Machine-learning estimates, not calculations

Al on C's site next to interstitial K in C in Fd-3m was studied in ML-predicted hybrid DFT (HSE06), where its Eb for Fermi energy at mid-gap (positive if bound) equals 1.25 eV.
Within ML-predicted hybrid DFT (HSE06), a chlorine interstitial defect neighboring a substitutional boron impurity in silicon-I is found to have an Eb for B_{Si}[−] + Cl_{i}[+] -> (B_{Si}-Cl_{i})[0] (positive if bound) of 0.77 eV.
Silicon at the aluminum position neighboring selenium at the oxygen position in α-alumina was studied in estimated hybrid DFT (HSE06), where its Eb for Se_{O}[2+] + Si_{Al}[+] -> (Se_{O}-Si_{Al})[3+] (positive if bound) equals -0.67 eV.
Chromium diffusing interstitially in rock-salt magnesium oxide in #225 (q = +2) was studied in surrogate hybrid DFT (HSE06), where its migration barrier equals 0.71 eV.
Within surrogate hybrid DFT (HSE06), titanium at the molybdenum position neighboring magnesium at the molybdenum position in molybdenite (molybdenum disulfide) in #194 is found to have an Eb for Mg_{Mo}[−] + Ti_{Mo}[−] -> (Mg_{Mo}-Ti_{Mo})[2−] (positive if bound) of 0.31 eV.
Vacancy-assisted diffusion of substitutional strontium on indium sites in bixbyite indium oxide in #206 (q = -4) was studied in surrogate hybrid DFT (HSE06), where its migration barrier equals 2.31 eV.
Germanium diffusing interstitially in zinc-blende indium phosphide in #216 (q = +4) was studied in estimated DFT (r2SCAN), where its migration barrier equals 1.9 eV.
Within surrogate hybrid DFT (HSE06), phosphorus at the silicon position neighboring germanium at the silicon position in 3C-silicon carbide in #216 is found to have an Eb for Ge_{Si}[0] + P_{Si}[+] -> (Ge_{Si}-P_{Si})[+] (positive if bound) of -0.01 eV.
A chromium interstitial defect neighboring iron at the aluminum position in wurtzite aluminum nitride in #186 was studied in ML-predicted hybrid DFT (HSE06) (remark: shallow levels aren't counted), where its (3+/2+) thermodynamic transition level above the valence band edge equals 0.41 eV.
Within ML-hybrid DFT (HSE06), iodine at the oxygen position neighboring germanium at the copper position in cuprite cuprous oxide (remark: shallow levels aren't counted) is found to have a (0/−) thermodynamic transition level above the valence band edge of 1.96 eV.
Phosphorus at the oxygen position neighboring beryllium at the zirconium position in tetragonal zirconium silicate in #141 was studied in ML-hybrid DFT (HSE06), where its Eb for neutral defects (positive if bound) equals 5.59 eV.
Vacancy-assisted diffusion of substitutional lanthanum on boron sites in zinc-blende boron arsenide in #216 (q = -3) was studied in surrogate hybrid DFT (HSE06), where its migration barrier equals 3.89 eV.
Cobalt diffusing interstitially in bixbyite yttrium oxide in #206 (q = 0) was studied in surrogate DFT (r2SCAN), where its migration barrier equals 0.87 eV.
Within surrogate hybrid DFT (HSE06), tantalum at the hafnium position neighboring scandium at the hafnium position in monoclinic hafnium oxide is found to have an Eb for Sc_{Hf}[−] + Ta_{Hf}[0] -> (Sc_{Hf}-Ta_{Hf})[−] (positive if bound) of 0.06 eV.
Indium diffusing interstitially in β-gallium oxide in #12 (q = +1) was studied in ML-DFT (r2SCAN), where its migration barrier equals 0.84 eV.
Within ML-predicted hybrid DFT (HSE06), P on Ti's site next to interstitial N in anatase TiO2 in I41/amd (remark: shallow levels aren't counted) is found to have a (4+/3+) thermodynamic transition level above the valence band edge of 1.76 eV.
Within ML-DFT (r2SCAN), vacancy-assisted diffusion of substitutional silicon on cobalt sites in hcp cobalt in #194 is found to have a migration barrier of 0.8 eV.
Li on Si's site next to Li on Si's site in α-quartz SiO2 in P3221 was studied in surrogate hybrid DFT (HSE06) (remark: shallow levels aren't counted), where its (2−/4−) thermodynamic transition level below the conduction band edge equals 2.5 eV.
Lutetium at the zirconium position neighboring arsenic at the zirconium position in monoclinic ordered Hf0.5Zr0.5O2 in #7 (modeled as an ordered alloy) was studied in ML-predicted hybrid DFT (HSE06), where its Eb for As_{Zr}[−] + Lu_{Zr}[−] -> (As_{Zr}-Lu_{Zr})[2−] (positive if bound) equals 0.01 eV.
Tungsten at the gallium position neighboring tin at the indium position in CuAu-type In0.5Ga0.5As (modeled as an ordered alloy) was studied in ML-hybrid DFT (HSE06), where its Eb for Sn_{In}[+] + W_{Ga}[+] -> (Sn_{In}-W_{Ga})[2+] (positive if bound) equals -0.26 eV.
Within surrogate DFT (r2SCAN), Zr migration by the interstitial mechanism in CdTe in F-43m (zinc-blende, charge +1) is found to have a migration barrier of 1.28 eV.
Within ML-hybrid DFT (HSE06), silver diffusing interstitially in zircon-type hafnium silicate in #141 (q = +2) is found to have a migration barrier of 0.26 eV.
Cadmium at the silicon position neighboring beryllium at the silicon position in β-silicon nitride was studied in ML-estimated hybrid DFT (HSE06), where its Eb for Be_{Si}[0] + Cd_{Si}[+] -> (Be_{Si}-Cd_{Si})[+] (positive if bound) equals 1.26 eV.
Antimony diffusing interstitially in diamond-cubic germanium in #227 (q = 0) was studied in ML-estimated hybrid DFT (HSE06), where its migration barrier equals 0.75 eV.